Learned estimates of DFT results for known or invented materials (not simulated directly)

1. amorphous Sb59Hf36B5 oxide: ML-DFT (r2SCAN) (remark: a learned potential made the glass) static dielectric constant 15.1